crystal & symmetry & method & E$_f$ [eV atom⁻¹] \\
\hline
orthorhombic ordered AlZn$_{2.5}$Cd$_{0.5}$Te$_2$AsO & Pmn2$_1$, no. 31 & ML-r2SCAN & -0.89 \\